{"compound": "TlB3O6", "space_group": "C2", "method": "ML-r²SCAN", "universal anisotropy factor AU": 14.2}
{"compound": "Tm6AlCu7Se9S5", "space_group": "C2/m", "method": "ML-r²SCAN", "universal anisotropy factor AU": 0.29}
{"compound": "TiCr2Ni7Ge4Pd", "space_group": "Cmcm", "method": "ML-r²SCAN", "universal anisotropy factor AU": 0.56}
{"compound": "BiNdZrO6", "space_group": "P-31c", "method": "ML-r²SCAN", "universal anisotropy factor AU": 0.62}
{"compound": "V4CdC2S", "space_group": "P-6m2", "method": "ML-r²SCAN", "universal anisotropy factor AU": 0.105}
{"compound": "BeSnAsSb", "space_group": "I2_12_12_1", "method": "ML-r²SCAN", "universal anisotropy factor AU": 0.35}
{"compound": "Pb10H20Br2FeTl4", "space_group": "P2/c", "method": "ML-r2SCAN+rVV10", "universal anisotropy factor AU": 1.08}
{"compound": "SrP2Pt2Rh6", "space_group": "P2_1", "method": "ML-r²SCAN", "universal anisotropy factor AU": 0.30}
{"compound": "CaCo2Zn2C", "space_group": "P4/mmm", "method": "ML-r²SCAN", "universal anisotropy factor AU": 0.48}
{"compound": "Mg4Au5B", "space_group": "P4/mmm", "method": "ML-r²SCAN", "universal anisotropy factor AU": 2.20}
{"compound": "LaMn2", "space_group": "P6_3/mmc", "method": "ML-r²SCAN", "universal anisotropy factor AU": 0.101}
{"compound": "Sr2MnPt7Bi3", "space_group": "P4/mmm", "method": "ML-r²SCAN", "universal anisotropy factor AU": 0.88}